Compound & Space group & Method & Ionization potential [eV] \\
\hline
tetragonal SrAl$_{2}$B$_{2}$Te$_{6}$S(101) slab & P4/nmm & ML-DFT-r2SCAN & 5.31 \\